Machine-learning estimates, not calculations

According to ML-estimated r²SCAN+rVV10, Sr(001) on Ta2C(01−11) (anti-CdI2 structure) (remark: this method has passed no lab check, and failed one on pairs that react) has a W_sep of 1.64 J/m^2.

At the ML-estimated r²SCAN+rVV10 level, Pm-3m BaNbO3(100) on R32 Ni3Se2(01-12) shows a W_sep of 1.2 J/m^2.

According to ML-estimated r²SCAN+rVV10, Cmce CoGe2(111) on I41/a SrZnF4(001) (remark: this method failed a lab check: work of separation) has a W_sep of 0.41 J/m^2.

According to ML-estimated r²SCAN+rVV10, a cubic Sc3InN(110)/trigonal PtS2(0001) junction (remark: this method failed a lab check: work of separation) has a W_sep of 2.16 J/m^2.

At the ML-estimated r²SCAN+rVV10 level, a cubic PdGa(100)/cubic Cu3Au(100) junction shows a W_sep of 2.87 J/m^2.

According to ML-estimated r²SCAN+rVV10, a tetragonal TlInSe2(100)/tetragonal BaO2(110) junction has a W_sep of 0.27 J/m^2.

At the ML-estimated r²SCAN+rVV10 level, a cubic Rb2Te(111)/orthorhombic CaCl2(010) junction shows a W_sep of 0.15 J/m^2.

According to ML-estimated r²SCAN+rVV10, a tetragonal Si3Ge(210) [diamond structure (310)]/orthorhombic BeAl2O4(100) junction has a W_sep of 1.76 J/m^2.

According to ML-estimated r²SCAN+rVV10, an orthorhombic Nb5B6(010)/cubic Cr(111) junction has a W_sep of 4.14 J/m^2.

According to ML-estimated r²SCAN+rVV10, an orthorhombic PbCl2(100)/tetragonal GeO2(100) junction has a W_sep of 0.48 J/m^2.

According to ML-estimated r²SCAN+rVV10, a cubic NbN(100)/cubic Cu2O(110) junction (remark: this method failed a lab check: work of separation) has a W_sep of 1.58 J/m^2.

At the ML-estimated r²SCAN+rVV10 level, a cubic Al(110)/cubic PrH2(110) junction shows a W_sep of 1.58 J/m^2.